Machine-learning estimates, not calculations

Crystal & Space group & System & Method & Remark & Result \\
\hline
InGaZnO4 & P2/m & Ga substituting for O in the first coordination shell of a single In atom replacing Ga, an ordered alloy & surrogate HSE06 & - & fixed-charge binding energy (q = -1) 0.33 eV \\
α-Al2O3 & R-3c & Nb on Al's site next to Si on Al's site & surrogate HSE06 & - & binding energy (positive if they attract) (Nb_Al(-1) + Si_Al(+1) → Nb_Al–Si_Al(0)) 0.92 eV \\
tetragonal SrTiO3 & I4/mcm & Be on Ti's site next to interstitial N & estimated HSE06 & shallow levels aren't counted & location of ε(+1/0) above the valence band edge 1.09 eV \\
sinoite (Si2N2O) & - & substitutional Cl on the N site in the first coordination shell of one C atom in place of a host O atom & surrogate HSE06 & - & pair binding energy for a Fermi level at the conduction band's bottom -0.86 eV \\